Estimated by a model fitted to DFT

estimated hybrid DFT (HSE06) gives the Cu-Li pair (Cu_{i}–Li_{i}) in GaN (remark: shallow levels aren't counted) a (+2/0) CTL above the VBM of 2.58 eV. ML-estimated hybrid DFT (HSE06) gives the Li-Na pair (Li_{Ti}–Na_{i}) in anatase (TiO2) (remark: shallow levels aren't counted) a (+2/+1) CTL above the VBM of 0.86 eV. ML-predicted hybrid DFT (HSE06) predicts that Ag on La's site next to interstitial O in hexagonal La2O3 [P-3m1] (remark: shallow levels aren't counted) has a (+1/0) CTL above the VBM of 0.85 eV. ML-predicted hybrid DFT (HSE06) gives the As-Ti pair (As_{B}–Ti_{B}) in c-BAs (remark: shallow levels aren't counted) a (+1/0) CTL above the VBM of 1.31 eV. surrogate hybrid DFT (HSE06) predicts that Cu on Al's site next to Fe on Al's site in theta-Al2O3 [C2/m] (remark: shallow levels aren't counted) has a (+2/+1) CTL above the VBM of 0.02 eV. surrogate hybrid DFT (HSE06) predicts that Be on Mg's site next to Y on Mg's site in MgO [Fm-3m] (remark: shallow levels aren't counted) has a (-1/-2) CTL above the VBM of 6.52 eV. estimated hybrid DFT (HSE06) predicts that P on Si's site next to interstitial Li in 4H-SiC [P63mc] (remark: shallow levels aren't counted) has a (+2/0) CTL above the VBM of 2.4 eV. ML-predicted hybrid DFT (HSE06) gives the Sc-Cr pair (Sc_{B}–Cr_{i}) in h-BN [P63/mmc] (remark: shallow levels aren't counted) a (+1/0) CTL above the VBM of 3.42 eV.